Estimated by a model fitted to DFT

When Mo migration by the interstitial mechanism in BAs in F-43m (zinc-blende, charge +3) is calculated with ML-estimated r2SCAN, the migration barrier is 2.36 eV. We ran ML-HSE06 on a beryllium substitutional on hafnium next to an oxygen vacancy defect in polar orthorhombic hafnium dioxide in Pca2₁ and found that its E_bind (positive if bound) for Be_Hf′′ + v_O•• ⇌ (Be_Hf-v_O)× is 2.13 eV. We ran surrogate HSE06 on a tin substitutional on boron next to carbon in an interstitial position in h-boron nitride (remark: shallow levels aren't counted) and found that its transition level ε(+1/+2) measured from the VBM is 0.46 eV. We ran estimated HSE06 on Y on Zr's site next to interstitial K in HfZrO4 in Pc (an ordered alloy) and found that its E_bind (positive if bound) for Y_Zr′ + Kᵢ• ⇌ (Y_Zr-Kᵢ)× is 0.24 eV. When a zinc-vacancy complex in germanium (Ge) is calculated with surrogate HSE06, the E_bind (positive if bound) for E_F = E_v + E_g/2 is 0.74 eV. We ran surrogate HSE06 on a cadmium substitutional on aluminum next to a silicon substitutional on aluminum in aluminium nitride (AlN) (remark: shallow levels aren't counted) and found that its transition level ε(0/+1) measured from the VBM is 0.47 eV. We ran surrogate HSE06 on a strontium substitutional on aluminum next to a native oxygen interstitial in α-aluminium oxide and found that its E_bind (positive if bound) for Sr_Al′ + Oᵢ• ⇌ (Sr_Al-Oᵢ)× is 1.46 eV. We ran ML-estimated HSE06 on the sulfur–vacancy pair moving on the oxygen sublattice in zircon-type hafnium orthosilicate (1+ charge state) and found that its migration barrier is 3.45 eV.